Estimated by a model fitted to DFT

When P63/mmc NiAs(10-11) on Pbam Pb3O4(110) is calculated with ML-predicted r2SCAN+rVV10 (remark: this method failed a lab check: work of separation), the work of separation is 1.32 J/m².